Approximate values from a learned model for real and hypothetical materials (not simulated directly).

ML-DFT-r2SCAN gives Ba4Ti3O10 (No. 15) an energy of formation of -3.34 eV/atom.

ML-DFT-r2SCAN gives CoPd6Pt (No. 12) a shear modulus of 62 GPa.

ML-DFT-r2SCAN predicts that the Mo host with Ir solute at T = 450 K has a free energy of segregation to grain boundaries of -1.31 eV.

ML-r2SCAN+rVV10 predicts that a neutral V(Se) center in Cs8DyAgAs2Se3 (No. 19) (Se-rich growth conditions) has a defect formation energy of 4.55 eV.

ML-DFT-HSE06 gives the (10-14) surface of CPN3 (R-3c) (from the bulk band edges) an ionization energy of 7.21 eV.

ML-r2SCAN+rVV10 predicts that a dilute Ge solute in bismuth (No. 166) has a heat of solution from its element of 0.67 eV.

ML-r2SCAN+rVV10 gives amorphous Nb94Ge6 oxide (remark: a learned potential made the glass) a density of 4.09 g/cm³.

ML-DFT-r2SCAN gives calcium iodate (No. 15) a bulk modulus of 30.0 GPa.

ML-DFT-PBEsol gives the (0001) face of Sc3Mg7N2 (No. 164) a surface energy of 0.71 J/m2.

ML-r2SCAN+U gives MgMnAl2O6 (No. 146) a bulk modulus of 218 GPa.

ML-DD-r2SCANH with spin-orbit coupling gives CdMoIrO6 (No. 113) an estimated band gap of 1.10 eV.

ML-r2SCAN+rVV10 with HSE06 band edges gives a TaN(10-10) (P-62m) contact on tetragonal Ba2ZnN2(001) (remark: this method failed a lab check) an electron barrier of 0.15 eV.

ML-r2SCAN+rVV10 gives orthorhombic TiSi(210) deposited on orthorhombic AlTaO4(010) (remark: this method failed a lab check) a work of separation of 1.23 J/m².

ML-r2SCANh gives FrLi7TeCl2O10 (P21/m) (remark: without LO-TO splitting) a top optical phonon of 920 cm-1.

ML-r2SCAN, with HSE06's ε∞ predicts that GeTi2O6 (No. 58) has a static permittivity of 72.

ML-r2SCAN+rVV10 gives ordered GaSb0.25P0.75 (No. 186) a mean lattice thermal conductivity with one isotope of each element at 300 K by the Boltzmann equation in r2SCAN of 37 W/(m K).

ML-DFT-r2SCAN predicts that the (100) face of AcBaO3 (No. 12) (from the bulk band edges) has an ionization energy of 3.90 eV.

ML-r2SCAN+rVV10 gives pyrite-type zinc fluoride a shear modulus of 48.7 GPa.

ML-r2SCAN+rVV10 predicts that the Rh(001)/paratellurite-structured TeO2(100) interface (remark: this method failed a lab check) has a work of separation of 1.36 J/m².

ML-r2SCAN+rVV10 gives melt-quenched amorphous Si20.1Y9B6.8O64 (remark: a learned potential made the glass) a Young's modulus of 69 GPa.

ML-r2SCAN+rVV10 gives Cu3Au(111) on TiC(001) (rock salt structure) (remark: this method failed a lab check) a work of separation of 2.29 J/m².

ML-DFT-r2SCAN predicts that amorphous SiO2/HfO2 with an oxide layer of U (remark: a learned potential made the glass; this method failed a lab check; the HfO2 is largely crystalline) has a threshold shift of -0.257 V.

ML-DFT-r2SCAN gives the (12-30) face of LiPb3SSe4I3 (No. 173) an ionization energy of 5.63 eV.

ML-DFT-r2SCAN gives amorphous Ta73Zr19Si8 oxide (remark: a learned potential made the glass) a static dielectric constant of 17.5.

ML-DFT-r2SCAN gives the (30-1) surface of Zn2Si2AsP3 (C2) an ionization energy of 5.55 eV.

ML-HSE06 + spin-orbit coupling gives Ga0.5In0.5As/Al0.8125In0.1875As, coherently strained to (110)-oriented Ge (remark: this method failed a lab check) an electron barrier from the first layer into the second of 0.37 eV.

ML-r2SCAN+rVV10 with HSE06 band edges predicts that Ta(110) on Li3PO4(110) (lithiophosphate structure) has an electron barrier of 3.61 eV.

ML-r2SCAN+rVV10 predicts that melt-quenched amorphous NbNH (atomic ratio Nb:N:H = 43:4:53, ρ = 1.704 g/cm³) (remark: a learned potential made the glass) has a Young's modulus of 116 GPa.

ML-DD-RSH-CAM predicts that Te vacancy in MgTe (P63mc) (remark: further charges may be stable) has a transition level above valence band (0/-1) of 3.45 eV.

ML-r2SCAN with HSE06 band edges gives a Ca(Gd) center in hexagonal gadolinium indate (remark: further charges may be stable) a transition level above valence band (0/-1) of 0.92 eV.

ML-DFT-r2SCAN gives the (110) surface of ZrSnO4 (Pc) an ionization energy of 7.05 eV.

ML-DFT-PBEsol gives GaMo3Te3 (No. 176) a phonon-limited resistivity at 300 K of 104 μΩ cm.